Rb<sub>2</sub>InPuBr<sub>6</sub> (P2<sub>1</sub>/c) | ML-r2SCAN+U+rVV10 | m<sub>e</sub>*: 33 mₑ
Pb<sub>2</sub>Y<sub>2</sub>Bi<sub>4</sub>O<sub>11</sub> (P1) | ML-r2SCAN+U | m<sub>e</sub>*: 0.67 mₑ
SrCa<sub>3</sub>P<sub>2</sub>O (C2/c) | ML-r2SCAN+rVV10 | m<sub>e</sub>*: 0.47 mₑ
KVFe5As2O14 (P-1) | ML-r2SCAN+U | m<sub>e</sub>*: 13.2 mₑ
SrLi<sub>2</sub>W<sub>8</sub>O<sub>19</sub> (I-4) | ML-r²SCAN | m<sub>e</sub>*: 5.4 mₑ
La<sub>3</sub>Mo<sub>14</sub>O<sub>30</sub> (P1) | ML-r2SCAN+U | m<sub>e</sub>*: 16.1 mₑ
InGeTe<sub>3</sub> (P-31m) | ML-r²SCAN | m<sub>e</sub>*: 0.28 mₑ
Mg<sub>3</sub>OF<sub>5</sub> (Amm2) | ML-r2SCAN+U | m<sub>e</sub>*: 4.9 mₑ
K<sub>2</sub>LiGeBS<sub>8</sub> (P2<sub>1</sub>) | ML-r2SCAN+rVV10 | m<sub>e</sub>*: 2.33 mₑ
UIn4MoCl8O4 (P-1) | ML-r2SCAN+rVV10 | m<sub>e</sub>*: 23.8 mₑ
Sr<sub>3</sub>Ca<sub>2</sub>Si<sub>2</sub>N<sub>6</sub> (C2/c) | ML-r²SCAN | m<sub>e</sub>*: 0.46 mₑ
C<sub>12</sub>H<sub>22</sub>CaO<sub>14</sub> (C2) | ML-r2SCAN+rVV10 | m<sub>e</sub>*: 6.9 mₑ